ML estimates

Ba2InBi2 (P4/mbm) by ML-r2SCAN+rVV10 -> unscreened Drude ħω_p 2.65 eV
InNi12Ge3W12 (P21/m) by ML-r2SCAN meta-GGA -> unscreened Drude ħω_p 2.74 eV